Estimated by a model fitted to DFT

When Li at a Hf site paired with a Ti atom occupying a Hf site in monoclinic HfO2 (P21/c) is calculated with estimated HSE06 (remark: shallow levels aren't counted), the transition level above valence band (-3/-4) is 4.62 eV.